C13H13NO4 (space group C2), (100) facet, from the bulk band edges by ML-HSE06 → ionisation energy 5.7 eV